Task: estimate the ML-r²SCAN shifted to the HSE06 gap result for Rb<sub>3</sub>K<sub>2</sub>NpO<sub>6</sub> [C2/m].
Answer: direct absorption coefficient at 589 nm 0 per μm

Task: estimate the ML-r²SCAN+rVV10 result for CsLuS<sub>2</sub> [R-3m].
Answer: electron mass parallel to the c-axis 0.5 m0

Task: estimate the ML-DFT-r2SCAN result for MnCu3Si8 [Pm-3m].
Answer: θ<sub>D</sub> (from mean phonon frequency) 495 K

Q: What does ML-DFT-r2SCAN give for CdNiGe<sub>2</sub>F<sub>12</sub> [R-3]?
A: The maximum phonon wavenumber is 697 1/cm.

Q: What does ML-r²SCAN+rVV10 give for COF [P2<sub>1</sub>2<sub>1</sub>2<sub>1</sub>]?
A: The B/G is 1.8.

Task: estimate the ML-r²SCAN+rVV10 result for amorphous Y59Si31Nb10 oxide (remark: a learned potential made the glass).
Answer: mean bond length 2.14 Å

Task: estimate the ML-DFT-r2SCAN result for Ba<sub>2</sub>DyV<sub>3</sub>O<sub>11</sub> [P2<sub>1</sub>/c] (remark: 4f levels left out).
Answer: predicted slope of the minimum direct gap vs. ln(V/V<sub>0</sub>) -0.5 eV

Task: estimate the ML-DFT-r2SCAN result for AsPtZn<sub>2</sub> [Cmcm].
Answer: stiffness coefficient c<sub>33</sub> 171 GPa

Task: estimate the ML-DFT-r2SCAN result for TiTaSi [P-62m].
Answer: reflectivity (650 nm) 61 %

Task: estimate the ML-DFT-r2SCAN result for Ca<sub>2</sub>PbZrO<sub>6</sub> [R-3].
Answer: predicted lowest direct bandgap including spin-orbit interaction 3.1 eV

Task: estimate the ML-r²SCAN+rVV10 with HSE06 band edges result for Mo(110) (Im-3m)/C<sub>3</sub>N<sub>4</sub>(10-10) (P31c) (remark: this method failed a lab check).
Answer: Schottky barrier height for holes 2.4 eV

Q: What does ML-r²SCAN with HSE06 band edges give for the MoAl<sub>5</sub>/Ge(111) metal-semiconductor junction (remark: this method failed a lab check)?
A: The Schottky barrier height for holes is 0.1 eV.

Q: What does ML-DFT-r2SCAN give for HgPdP<sub>2</sub>O<sub>7</sub> [C2/c]?
A: The total magnetic moment per atom is 0.00 μB per atom.

Task: estimate the ML-r²SCAN+SOC result for TlLu(FeO<sub>3</sub>)<sub>2</sub> [R-3].
Answer: spin-splitting strength α in the conduction band 0.000 eV Å

Task: estimate the ML-r²SCAN+U+rVV10 result for MnPa2F12 [R-3].
Answer: energy gain of the FM state over the most stable alternative spin configuration 1 meV per magnetic atom

Q: What does ML-DFT-r2SCAN give for Zn<sub>5</sub>Ni<sub>3</sub>SnBiAs [P2<sub>1</sub>]?
A: The largest principal plasma frequency is 4.3 eV.